Estimates for ideal, clean interfaces

Formula, Method, Remark, Work of separation [J/m²]
cubic FeCo (110)/hexagonal LiPd (10-10), ML-predicted r2SCAN+rVV10, -, 3.77
I4/mcm Ir3Si(110) on P-62m Pd2Ge(10-10), ML-predicted r2SCAN+rVV10, -, 3.9
hexagonal WC (10-10)/kesterite Cu₂ZnGeTe₄ (001), ML-predicted r2SCAN+rVV10, this method failed a lab check: work of separation, 1.17
bcc Nb (110)/tetragonal BaTiO₃ (110), ML-predicted r2SCAN+rVV10, this method failed a lab check: work of separation, 2.07
interface between In (101) and SiO₂ (100) (rutile type), ML-predicted r2SCAN+rVV10, this method failed a lab check: a work of adhesion's change between two substrates, 0.33
cubic NaF (100)/orthorhombic AlInN₂ (010) [wurtzite (10-10)], ML-predicted r2SCAN+rVV10, -, 0.6
Cmcm TiSi2(010) on Fd-3m C(100), ML-predicted r2SCAN+rVV10, this method failed a lab check: work of separation, 4.9
Zn(0001) on IrO2(110) (rutile structure), ML-predicted r2SCAN+rVV10, "this method has passed no lab check, and failed one on pairs that react", 2.1
tetragonal Ta₂B (001)/cubic K₂O (111), ML-predicted r2SCAN+rVV10, this method failed a lab check: work of separation, 0.7
Fd-3m PrMg2(111) on R-3m La2GeI2(0001), ML-predicted r2SCAN+rVV10, this method failed a lab check: work of separation, 0.56
P-6m2 WC(11-20) on P4/mcc NbTe4(100), ML-predicted r2SCAN+rVV10, -, 1.55
interface between Al (001) and spinel-type ZnGa₂O₄ (001), ML-predicted r2SCAN+rVV10, this method failed a lab check: a work of adhesion's change between two substrates, 1.46
Pnma YFeO3(110) on P63/mmc WS2(0001), ML-predicted r2SCAN+rVV10, -, 0.36
hexagonal Sr (10-11)/hcp Os (0001), ML-predicted r2SCAN+rVV10, -, 2.44
Pbcn W2C(111) on P-3m1 Hf2N2S(01-11), ML-predicted r2SCAN+rVV10, this method failed a lab check: work of separation, 2.22
NaTl-type LiGa (111)/cubic HfN (100), ML-predicted r2SCAN+rVV10, -, 1.31
hexagonal C (0001)/CsCl-type HoHg (111), ML-predicted r2SCAN+rVV10, -, 0.96
P63/mmc ZrNi3(0001) on Im-3m Mo(100), ML-predicted r2SCAN+rVV10, -, 4.15
tetragonal MnPd (110)/hexagonal ZrB₂ (11-20), ML-predicted r2SCAN+rVV10, -, 3.51
tetragonal Zr₉S₂ (001)/tetragonal NbP (001), ML-predicted r2SCAN+rVV10, -, 4.17
orthorhombic Bi₂O₂S (021)/cubic K₂PdCl₆ (111), ML-predicted r2SCAN+rVV10, -, 0.33
Pnma SrCaSi(001) on P21 Te2O5(100), ML-predicted r2SCAN+rVV10, -, 3.63
R-3 Mo3Te4(01-12) on Im-3m Mo(100), ML-predicted r2SCAN+rVV10, -, 2.3
F-43m InAs(100) on I-4 Cu2ZnGeTe4(001), ML-predicted r2SCAN+rVV10, -, 1.12
B2 TiRe (110)/hexagonal NbN (10-10), ML-predicted r2SCAN+rVV10, -, 4.34
cubic LiZn (111)/cubic VH₂ (110), ML-predicted r2SCAN+rVV10, -, 1.67
hexagonal Sr (0001)/fcc Pt (110), ML-predicted r2SCAN+rVV10, -, 3.84
P42/mnm MgSb2O6(001) on Fm-3m MgS(100), ML-predicted r2SCAN+rVV10, -, 1.12
tetragonal NiF₂ (100)/c-BN (110), ML-predicted r2SCAN+rVV10, -, 0.97
hexagonal V₂AlC (0001)/orthorhombic LaAsTe (101), ML-predicted r2SCAN+rVV10, this method failed a lab check: work of separation, 2.3
I41/amd MoB(001) on R-3m AgScO2(0001), ML-predicted r2SCAN+rVV10, this method failed a lab check: work of separation, 2.09
L12 ThRh₃ (111)/rhombohedral MgTiO₃ (0001), ML-predicted r2SCAN+rVV10, this method failed a lab check: work of separation, 1.55